Learned estimates of DFT results for known or invented materials (not calculations):

ML-r2SCAN run on GaNdO3 (space group No. 185), neutral O vacancy (VO), O-rich finished: formation energy = 4.78 eV
ML-r2SCAN run on amorphous B5Fe88P7 (remark: a learned potential made the glass) finished: formation energy = 0.03 eV/atom